A machine-learned model estimated all of the following values to approximate the stated functional; they are not calculations or measurements. Some random noise has been added.

In this work, the separation energy per unit area (after relaxation, impurity kept on the side that minimizes the energy) for an interface holding sulfur at 4.9 atoms per nm² between RuAl(110) and Re-terminated ReB2(0001) (remark: this method has passed no lab check, and failed one on pairs that react) at the ML-predicted r2SCAN+rVV10 level is about 1.89 J m⁻².
The ML-predicted DFT-r2SCAN bulk-to-interface transfer energy (dopant energy at the best interface site minus that in the semiconductor) for one tin atom in place of a host Si atom located at the Si(001)/NiB boundary (remark: an idealized interface) is about -0.3 eV.
Checked the ML-predicted r2SCAN+rVV10 impurity-modified work of separation for TiN(001) in contact with ReB2(11-20) across an interface containing 6.2e14 atoms/cm² of fluorine (remark: this method has passed no lab check, and failed one on pairs that react) and got about 1.0 J m⁻².
Result for the Cu(001)/ZrO2-terminated BaZrO3(001) boundary decorated with 8.0 atoms/nm² of nitrogen (remark: not checked against measurements), ML-predicted DFT-r2SCAN level, relaxed work of separation (cost per unit area of detaching the film, with the impurity on the more favourable face): 0.1 J m⁻².
Q: What is the ML-predicted DFT-r2SCAN segregation energy (minimum dopant energy over interface sites minus its energy within the semiconductor) for one molybdenum atom in an interstitial position at the junction of TiB2 (AlB2 type) and Si(111) (remark: an idealized interface)? A: about -1.7 eV.
For W(110) in contact with N-terminated tungsten carbide-structured TaN(10-12) across an interface containing a sheet density of 1.1e15 nitrogen atoms per cm² (remark: not checked against measurements), we find the ML-predicted DFT-r2SCAN relaxed work of separation (cost per unit area of detaching the film, with the impurity on the more favourable face) to be about 1.3 J m⁻².
For a gold dopant on a gallium site neighboring a strontium dopant on a gallium site in CuAu-I ordered InGaAs<sub>2</sub> (compositionally ordered alloy), the binding energy (neutral pair from neutral constituents, isolated defects minus complex) at the ML-predicted DFT-HSE06 level of theory is 0.75 eV.
The ML-predicted DFT-r2SCAN result for the best-site segregation energy (interface minus semiconductor interior) of the HfN/Si(110) interface with platinum at an interstitial site (remark: an idealized interface) is about -1.8 eV.
The binding energy (energy released on pairing) for neutral defects obtained with ML-predicted DFT-HSE06 for the La_Al–Nb_i pair in θ-aluminum(III) oxide (C2/m) is about 1.3 eV.
For the total binding energy (energy released on assembling the neutral cluster from isolated neutral defects) of a monovacancy with one Sn and three Zn substituted in its first shell in diamond cubic Si (Fd-3m), ML-predicted DFT-HSE06 yields 6.1 eV.
For the Sn(100)/Pd2Si(11-21) junction incorporating 3.8e14 atoms/cm² of fluorine (remark: this method has passed no lab check, and failed one on pairs that react), the relaxed work of adhesion expected from ML-predicted r2SCAN+rVV10 is 0.7 J m⁻².
